Estimates, from a fitted model

Columns: ML-estimated formation enthalpy [eV/atom]; ML-estimated thermal conductivity [W m⁻¹ K⁻¹]; ML-estimated Debye characteristic temperature [K]
Cs4In23: -0.15 14 149
LuCd2: -0.33 34 210
CrGa3: -0.12 13 375
NaCaYF6: -4.08 3.4 421
Cr3Pt7: -0.19 23 314
Co2SrO4: -1.88 5.1 418
H2Li2S5Te: -0.48 1.3 229
MgAs: -0.59 2.3 323
Lu2Mg2Ge2O9: -3.00 4.5 480
Ti2Al3 (Fdd2): -0.44 27 582
Na3AlN2: -0.61 4.2 506
Cs8NaLaPt3Cl18: -1.85 0.46 137
Cd2SnS3F2: -1.28 1.3 234
HoAs2: -1.05 6.6 281
HfRb2Cl6 (Fm-3m): -2.30 0.9 161
gallium trihydride: 0.17 6.0 257
rhombohedral SrCo3 (R-3m): 0.05 13 251
SrZr2O5: -3.70 3.3 517
RbH2F2.1Cl0.9 (P212121): -1.90 0.8 203
Mo3C2: -0.15 23 616
LaMn2: -0.03 3.4 215
Si4Al: 0.03 23 532
Ni(HS)2: -0.33 5.0 311
Sn3Te4: -0.25 6.7 148